# Approximate values from a learned model for known or invented materials

Q: What does ML-HSE06 with spin–orbit coupling give for In0.75Al0.25P/AlAs0.1875P0.8125 on InP(001) (remark: this method failed a lab check)?
A: The ΔE_v (In0.75Al0.25P relative to AlAs0.1875P0.8125) is 0.03 eV.

Q: What does ML-r²SCAN give for a neutral Cu vacancy in CuPtSe4 (P2/m) (Cu-rich)?
A: The E_form is 1.17 eV.

Q: What does ML-r²SCAN give for a (1 0 0)-oriented Fe5Sc2SiB2 surface (I4mm, tetragonal)?
A: The γ_surf is 2.15 J/m2.

Task: estimate the ML-HSE result for Sc8Ti15TaO40 (P1).
Answer: predicted E_gap 1.59 eV

Q: What does ML-r2SCAN+rVV10 with HSE06 band edges give for the MoSi2(110)/AlGaAs2(100) [zincblende (110)] contact (remark: this method failed a lab check)?
A: The n-type Schottky barrier is 0.94 eV.

Task: estimate the ML-r²SCAN result for VRh on β-Ga2O3(-201).
Answer: interfacial energy per unit area (γ_int) 0.23 J/m2

Task: estimate the ML-RPBE result for a (2 0 1)-oriented Pt6Si5 surface (P2_1/m, monoclinic).
Answer: RPBE-calculated sulfur adsorption energy ΔE_S* -1.01 eV

Task: estimate the ML-r2SCAN with HSE06 band edges result for Ag on the Be site in ScBe3N3 (P6_3/mmc, hexagonal) (remark: further charges may be stable).
Answer: trap level E_t − E_v (0/1−) 0.77 eV

Task: estimate the ML-r²SCAN result for a-Fe0.52Co0.35Ga0.13 (remark: a learned potential made the glass).
Answer: formation energy E_f 0.02 eV/atom

Task: estimate the ML-r2SCAN+rVV10 result for a film of Rh(100) on Mn3InN(001) (Cmcm) (remark: this method failed a lab check).
Answer: ideal work of separation 4.45 J/m2

Task: estimate the ML-r2SCAN with HSE06 band edges result for VSn2 on Ge(111) (remark: this method failed a lab check).
Answer: n-type Schottky barrier 0.71 eV

Task: estimate the ML-r2SCAN+rVV10 result for monolayer MoSi2N4 supported on NbN(100).
Answer: energy per unit area to separate the interface into unrelaxed slabs 0.66 J/m2

Q: What does ML-r²SCAN give for Ti4C3O (Cmmm, orthorhombic)?
A: The resistivity ρ at 300 K is 16.7 μΩ cm.

Q: What does ML-r2SCAN+rVV10 give for a-Ta0.76C0.24 (ρ = 2.656 g/cm³) (remark: a learned potential made the glass)?
A: The formation energy E_f is 0.11 eV/atom.

Q: What does ML-HSE give for LiKSO4 (Pna2_1, orthorhombic)?
A: The predicted E_gap is 7.46 eV.

Q: What does ML-PBE0 give for Mg3Al4Mo(HPO4)4(PO4)4·8H2O (P1)?
A: The formation enthalpy is -2.04 eV/atom.

Q: What does ML-r²SCAN give for a-Fe0.51Si0.29Cr0.14W0.06 (remark: a learned potential made the glass)?
A: The formation energy E_f is 0.01 eV/atom.

Task: estimate the ML-r2SCAN with HSE06's shift result for amorphous Al66B31Si3 oxynitride with 49% N (remark: a learned potential made the glass; this method failed a lab check).
Answer: predicted Tauc gap 4.80 eV

Q: What does ML-r²SCAN give for a neutral Ti vacancy in Ag3TiBa4 (Pmm2, orthorhombic) (Ti-rich)?
A: The E_form is 0.10 eV.

Task: estimate the ML-r2SCAN+rVV10 result for a film of TaN(10-10) (P-6m2) on MnIr(101) (remark: this method failed a lab check).
Answer: ideal work of separation 3.18 J/m2

Task: estimate the ML-r2SCAN+rVV10 result for melt-quenched amorphous Te0.64Ge0.27Se0.09 (remark: a learned potential made the glass).
Answer: formation energy E_f 0.04 eV/atom

Task: estimate the ML-r2SCAN with HSE06 band edges result for an AuIn2/4H-SiC(000-1) Schottky junction (remark: this method failed a lab check).
Answer: n-type Schottky barrier 2.32 eV

Q: What does ML-r2SCAN+rVV10 give for KNa2TlI4 (P2/m)?
A: The m_e* is 0.53 m_0.

Q: What does ML-r²SCAN give for a HfGe2/InAlAs2(110) Schottky junction?
A: The interfacial energy per unit area (γ_int) is 0.62 J/m2.